Properties predicted by machine learning for possibly hypothetical materials (not calculations):

Calculations on Al(100) grown on CaGe₂O₅(101̄) with ML-r2SCAN+rVV10 (remark: this method failed a lab check) yield a work of separation of 1.81 J/m².

Calculations on I41/amd TaBO4(110) on P63/m AcCl3(10-10) with ML-r2SCAN+rVV10 (remark: this method failed a lab check) yield a work of separation of 0.45 J/m².

With ML-r2SCAN+rVV10, we obtain for P63/mmc Zr2InN(0001) on P63/mmc MgMoN2(0001), fit 3 (remark: this method failed a lab check) a work of separation of 2.24 J/m².

With ML-r2SCAN+rVV10, we obtain for SiO₂(100) [I4̄2d] grown on Pr(0001) (remark: this method failed a lab check) a work of separation of 2.93 J/m².

With ML-r2SCAN+rVV10, we obtain for MgCl₂(0001) grown on AlN(101̄0) (remark: this method failed a lab check) a work of separation of 0.31 J/m².

Calculations on CaMgC₂O₆(101̄4) grown on Tb₂O₂Te(102) with ML-r2SCAN+rVV10 (remark: this method failed a lab check) yield a work of separation of 0.88 J/m².

With ML-r2SCAN+rVV10, we obtain for Nb₂B₃(010) grown on Cu(100), lattice match 4 (remark: this method failed a lab check) a work of separation of 3.63 J/m².

Calculations on ZnCl₂(100) grown on CaO(100) with ML-r2SCAN+rVV10 (remark: this method failed a lab check) yield a work of separation of 0.86 J/m².

Calculations on Fm-3m Ir(111) on F-43m BN(110) with ML-r2SCAN+rVV10 (remark: this method failed a lab check) yield a work of separation of 2.11 J/m².

Calculations on I-42d MgGeAs2(001) on I41/amd Mo2N(001) with ML-r2SCAN+rVV10 (remark: this method failed a lab check) yield a work of separation of 2.22 J/m².

With ML-r2SCAN+rVV10, we obtain for P213 PtAl(100) on R3c Ag3AsSe3(11-20) (remark: this method failed a lab check) a work of separation of 1.26 J/m².

Calculations on P-6m2 WN(10-12) on Pm-3m Sr3SnO(100), fit 3 with ML-r2SCAN+rVV10 (remark: this method failed a lab check) yield a work of separation of 2.45 J/m².

With ML-r2SCAN+rVV10, we obtain for YPtSb(110) grown on BaZnSe₂(100) [P4̄m2] [zincblende (110)] (remark: this method failed a lab check) a work of separation of 1.12 J/m².

Calculations on Ibam SiS2(010) on P-1 HfZrO4(101) [baddeleyite (-101)] with ML-r2SCAN+rVV10 (remark: this method failed a lab check) yield a work of separation of 0.38 J/m².

With ML-r2SCAN+rVV10, we obtain for P4/nmm BiOI(001) on C2/c BiVO4(11-1), fit 2 (remark: this method failed a lab check) a work of separation of 0.23 J/m².

With ML-r2SCAN+rVV10, we obtain for Y₃Ge₅(001) grown on BaSnO₃(100) (remark: this method failed a lab check) a work of separation of 2.16 J/m².

Calculations on Fddd TiSi2(111) on I41/amd YSi2(001), fit 2 with ML-r2SCAN+rVV10 (remark: this method failed a lab check) yield a work of separation of 1.91 J/m².

With ML-r2SCAN+rVV10, we obtain for TaAs₂(101̄) grown on trigonal SiO₂(011̄1) (remark: this method failed a lab check) a work of separation of 0.81 J/m².

With ML-r2SCAN+rVV10, we obtain for BaSiN₂(010) grown on NiSi₂(110) (remark: this method failed a lab check) a work of separation of 0.68 J/m².

With ML-r2SCAN+rVV10, we obtain for Fm-3m NiSi2(111) on Pnma Ca2Si(011), fit 2 (remark: this method failed a lab check) a work of separation of 1.67 J/m².

With ML-r2SCAN+rVV10, we obtain for P6/mmm TaB2(10-11) on Pnma GeSe(001) (remark: this method failed a lab check) a work of separation of 0.95 J/m².

With ML-r2SCAN+rVV10, we obtain for Bi₂GeO₅(100) grown on MgSc₂S₄(100) (remark: this method failed a lab check) a work of separation of 1.60 J/m².

Calculations on BaMoO₃(100) grown on BaO(100) with ML-r2SCAN+rVV10 (remark: this method failed a lab check) yield a work of separation of 2.91 J/m².

With ML-r2SCAN+rVV10, we obtain for SiGe(110) grown on TiCoSb(110) (remark: this method failed a lab check) a work of separation of 2.70 J/m².

Calculations on IrF₃(011̄2) grown on RuSe₂(100) with ML-r2SCAN+rVV10 (remark: this method failed a lab check) yield a work of separation of 1.60 J/m².

Calculations on MgSiN₂(100) grown on GdTaO₄(001), lattice match 3 with ML-r2SCAN+rVV10 (remark: this method failed a lab check) yield a work of separation of 2.90 J/m².

With ML-r2SCAN+rVV10, we obtain for Pna21 BiInO3(010) on Cmc21 BaZnF4(110), fit 3 (remark: this method failed a lab check) a work of separation of 1.26 J/m².

With ML-r2SCAN+rVV10, we obtain for trigonal Si₃N₄(101̄0) grown on Ta₃N₅(001) (remark: this method failed a lab check) a work of separation of 2.97 J/m².

Calculations on Fm-3m Co(111) on Pm-3m ScF3(110), fit 3 with ML-r2SCAN+rVV10 (remark: this method failed a lab check) yield a work of separation of 0.63 J/m².

With ML-r2SCAN+rVV10, we obtain for Th(100) grown on GaAs(110) (remark: this method failed a lab check) a work of separation of 2.15 J/m².

Calculations on I4/mcm CuAl2(101) on Cmcm TlI(010) with ML-r2SCAN+rVV10 (remark: this method failed a lab check) yield a work of separation of 0.45 J/m².

With ML-r2SCAN+rVV10, we obtain for LaN(100) grown on GaAs(111)A, lattice match 2 (remark: this method failed a lab check) a work of separation of 1.44 J/m².